ML-r²SCAN+rVV10 predicts that a (0001) slab of BiZnScS4 in R3 has an ionization potential of 5.86 eV.
ML-HSE06, on the structure from r²SCAN+U predicts that KNi2CoO6 in C2/c has an electronic permittivity of 5.71.